Surrogate-model predictions

With ML-predicted DFT-HSE06, we obtain for the iron–silicon complex (Fe_Ga–Si_O) in beta-Ga2O3 a binding energy of the complex for Fe_Ga^0 + Si_O^- ⇌ (Fe_Ga–Si_O)^- (energy released on pairing) of 0.5 eV. Calculations on the tin–chromium complex (Sn_Ti–Cr_i) in rutile TiO2 in No. 136 with surrogate DFT-HSE06 yield a binding energy of the complex for Sn_Ti^0 + Cr_i^2+ ⇌ (Sn_Ti–Cr_i)^2+ (energy released on pairing) of 0.01 eV. Calculations on the platinum–nickel complex (Pt_Si–Ni_i) in diamond cubic Si in No. 227 with surrogate DFT-HSE06 yield a binding energy of the complex for Pt_Si^- + Ni_i^0 ⇌ (Pt_Si–Ni_i)^- (energy released on pairing) of 0.55 eV. Calculations on titanium hopping between interstitial positions in ZrO2 in No. 137 (tetragonal, +4 charge state) with estimated DFT-r2SCAN yield a migration barrier of 2.59 eV. With surrogate DFT-r2SCAN, we obtain for cobalt hopping between interstitial positions in La2O3 in No. 164 (hexagonal, +3 charge state) a migration barrier of 1.71 eV. Calculations on the chlorine–potassium complex (Cl_C–K_i) in 4H-SiC with ML-predicted DFT-HSE06 yield a binding energy of the complex for Cl_C^- + K_i^+ + e⁻ ⇌ (Cl_C–K_i)^- (energy released on pairing) of 1.16 eV. Calculations on Be on Hf's site next to Sc on Zr's site in HfZrO4 in Pc (an ordered alloy) with ML-predicted DFT-HSE06 yield a binding energy of the complex for neutral pair from neutral constituents (energy released on pairing) of 1.16 eV. With ML-estimated DFT-HSE06, we obtain for the beryllium–oxygen complex (Be_W–O_Se) in 2H-WSe2 (remark: shallow levels aren't counted) a (-/2-) CTL above the VBM of 0.62 eV. With surrogate DFT-r2SCAN, we obtain for lanthanum hopping between interstitial positions in GeO2 in No. 136 (rutile, +3 charge state) a migration barrier of 1.86 eV. Calculations on the germanium–strontium complex (Ge_Al–Sr_Al) in α-Al2O3 with estimated DFT-HSE06 yield a binding energy of the complex for Ge_Al^+ + Sr_Al^- ⇌ (Ge_Al–Sr_Al)^0 (energy released on pairing) of 0.71 eV. Calculations on the cadmium–phosphorus complex (Cd_Si–P_O) in alpha-quartz SiO2 in No. 154 with estimated DFT-HSE06 yield a binding energy of the complex for Cd_Si^- + P_O^+ ⇌ (Cd_Si–P_O)^0 (energy released on pairing) of 4.3 eV. With surrogate DFT-HSE06, we obtain for the silicon–titanium complex (Si_Zn–Ti_Zn) in B4 ZnO (remark: shallow levels aren't counted) a (3+/2+) CTL below the CBM of 0.47 eV. Calculations on O on N's site next to interstitial Ni in wurtzite AlN in P63mc with surrogate DFT-HSE06 (remark: shallow levels aren't counted) yield a (3+/2+) CTL above the VBM of 0.28 eV. With surrogate DFT-HSE06, we obtain for the barium–beryllium complex (Ba_C–Be_C) in diamond (C) a binding energy of the complex for neutral pair from neutral constituents (energy released on pairing) of 7 eV. Calculations on the bromine–gallium complex (Br_N–Ga_N) in wurtzite GaN with ML-estimated DFT-HSE06 (remark: shallow levels aren't counted) yield a (4+/3+) CTL above the VBM of 0.46 eV. With ML-predicted DFT-HSE06, we obtain for the sulfur–vacancy complex (S_Si–Va_Si) in zinc-blende SiGe in No. 216 (alloy with ordered site occupancy) (remark: shallow levels aren't counted) a (-/2-) CTL above the VBM of 0.94 eV.